Surrogate-model predictions

ML-r2SCAN+rVV10 gives Pnma CaZrO3(100) on Fd-3m Ge(110) a work of interfacial separation of 1.39 J m⁻².
ML-r2SCAN+rVV10 predicts that Fm-3m aluminum(110)/Pmmn Cu₃Sn(001) has a work of interfacial separation of 1.78 J m⁻².
ML-r2SCAN+rVV10 predicts that the platinum(001)–strontium molybdate(IV) (110) interface (remark: this method has passed no lab check, and failed one on pairs that react) has a work of separation (WoS) of 2.28 J m⁻².
ML-r2SCAN+rVV10 gives the vanadium(110)–PdCoO₂(01−12) interface (remark: this method has passed no lab check, and failed one on pairs that react) a work of separation (WoS) of 4.25 J m⁻².
ML-r2SCAN+rVV10 predicts that Cmcm CaAg(001)/Fd-3m PrPt₂(110) has a work of interfacial separation of 2.31 J m⁻².
ML-r2SCAN+rVV10 predicts that P6₃/mmc thulium(0001)/P2₁/c zirconia(110) (remark: this method failed a lab check: work of separation) has a work of interfacial separation of 2.21 J m⁻².
ML-r2SCAN+rVV10 predicts that P-3m1 TiTe2(0001) on I4/mcm W5Si3(110) has a work of interfacial separation of 1.29 J m⁻².
ML-r2SCAN+rVV10 gives I4/mmm BaO2(001) on P-3m1 Ho2O2Se(0001) a work of interfacial separation of 0.64 J m⁻².
ML-r2SCAN+rVV10 predicts that Pnma ZrPtGe(100)/Fd-3m ZrW₂(110) has a work of interfacial separation of 4.2 J m⁻².
ML-r2SCAN+rVV10 predicts that Fm-3m cobalt disilicide (110)/F-43m indium arsenide (110) (remark: this method failed a lab check: work of separation) has a work of interfacial separation of 1.44 J m⁻².
ML-r2SCAN+rVV10 predicts that Fm-3m lanthanum bismuthide (100)/P6₃/mmc terbium(10-11) has a work of interfacial separation of 1.49 J m⁻².
ML-r2SCAN+rVV10 predicts that P6₃/mmc Mo₂GaC(0001)/Fm-3m yttrium dodecaboride (111) has a work of interfacial separation of 7.31 J m⁻².